Machine-learning estimates, not calculations

| crystal | system | functional | association energy for Li_Hf(-3) + W_Hf(-1) → Li_Hf–W_Hf(-4) [eV] |
|---|---|---|---|
| monoclinic HfO2 | Li_Hf-W_Hf pair | ML-HSE06 | -0.54 |